Surrogate-model predictions

compound & symmetry & case & theory & result \\
\hline
gallium monoarsenide & - & magnesium-magnesium pair (Mg$_{Ga}$–Mg$_{Ga}$) & ML-HSE & E$_{bind}$ for (Mg$_{Ga}$–Mg$_{Ga}$)$^{-1}$ from Mg$_{Ga}^{-1}$ + Mg$_{Ga}^{-1}$ + h⁺ (positive = bound) -0.05 eV \\
α-quartz SiO2 & P3221 & Al on Si's site next to Y on Si's site & surrogate HSE & E$_{bind}$ for (Al$_{Si}$–Y$_{Si}$)$^{+2}$ from Al$_{Si}^{+1}$ + Y$_{Si}^{+1}$ (positive = bound) 1.41 eV \\
magnesium monoxide & - & scandium-selenium pair (Sc$_{Mg}$–Se$_{O}$) & ML-HSE & E$_{bind}$ for (Sc$_{Mg}$–Se$_{O}$)$^{-1}$ from Sc$_{Mg}^{0}$ + Se$_{O}^{0}$ + e⁻ (positive = bound) 0.5 eV \\
C & Fd-3m & Pt on C's site next to interstitial Mn & ML-HSE & E$_{bind}$ for (Pt$_{C}$–Mn$_{i}$)$^{+1}$ from Pt$_{C}^{0}$ + Mn$_{i}^{+1}$ (positive = bound) 3.36 eV \\
molybdenite (moly disulfide) & #194 & selenium-copper pair (Se$_{S}$–Cu$_{i}$) & estimated HSE & E$_{bind}$ for (Se$_{S}$–Cu$_{i}$)$^{0}$ from Se$_{S}^{0}$ + Cu$_{i}^{0}$ (positive = bound) 0 eV \\
fluorite ceric oxide & - & chlorine-nitrogen pair (Cl$_{O}$–N$_{O}$) & ML-estimated HSE & E$_{bind}$ for neutral pair from neutral constituents (positive = bound) 2.22 eV \\
elemental silicon & - & complex formed by a substitutional bismuth dopant and a vanadium interstitial & estimated HSE & E$_{bind}$ for (Bi$_{Si}$–vanadium$_{i}$)$^{0}$ from Bi$_{Si}^{0}$ + vanadium$_{i}^{0}$ (positive = bound) 0.55 eV \\
aluminium nitride & - & manganese-hydrogen pair (Mn$_{Al}$–H$_{i}$) & ML-estimated HSE & E$_{bind}$ for neutral pair from neutral constituents (positive = bound) 3.09 eV \\